Surrogate-model predictions

Calculations on TbTe(100) (Fm3̄m) grown on V₂O₅(001) (P2₁/m) with ML-predicted r²SCAN+rVV10 (remark: this method failed a lab check: work of separation) yield a work of separation per unit area of 2.12 J m-2.
Calculations on Sm₂O₂S(0001) (P3̄m1) grown on SrMg₂As₂(0001) (P3̄m1) with ML-predicted r²SCAN+rVV10 yield a work of separation per unit area of 0.86 J m-2.
With ML-predicted r²SCAN+rVV10, we obtain for HfTe₂(0001) (P3̄m1) grown on Cs₂TeBr₆(111) (Fm3̄m) (remark: this method failed a lab check: work of separation) a work of separation per unit area of 0.25 J m-2.
Calculations on TaSi₂(101̄0) (P6₄22) grown on CsGeI₃(112̄0) (R3m) with ML-predicted r²SCAN+rVV10 (remark: this method failed a lab check: work of separation) yield a work of separation per unit area of 1.1 J m-2.
Calculations on MoSi₂(001) (I4/mmm) grown on HgPo(110) (Fm3̄m) with ML-predicted r²SCAN+rVV10 yield a work of separation per unit area of 1.54 J m-2.
With ML-predicted r²SCAN+rVV10, we obtain for CdCl₂(0001) (R3̄m) grown on Pr₂O₂S(0001) (P3̄m1) a work of separation per unit area of 0.5 J m-2.
Calculations on Yb(100) (Fm3̄m) grown on MoGe₂(101) (Pnma) with ML-predicted r²SCAN+rVV10 yield a work of separation per unit area of 2.56 J m-2.
With ML-predicted r²SCAN+rVV10, we obtain for Sn(100) (I4₁/amd) grown on Sr₃P₄(110) (Fdd2) (remark: this method failed a lab check: work of separation) a work of separation per unit area of 0.76 J m-2.
With ML-predicted r²SCAN+rVV10, we obtain for a film of Ce(111) on Ta-ended ε-Fe2N-type Ta₂N(101̄1) (remark: this method has passed no lab check, and failed one on pairs that react) an interface separation energy of 3.76 J m-2.
With ML-predicted r²SCAN+rVV10, we obtain for MgPd(100) (Pm3̄m) grown on BaHI(001) (P4/nmm) (remark: this method failed a lab check: work of separation) a work of separation per unit area of 0.76 J m-2.
Calculations on Immm Nb3B4(001) on Cmcm HfGe2(021) with ML-predicted r²SCAN+rVV10 yield a work of separation per unit area of 3.52 J m-2.
Calculations on I4/mcm Ta2Ni(101) on P63/mmc Tl(0001) with ML-predicted r²SCAN+rVV10 yield a work of separation per unit area of 2.32 J m-2.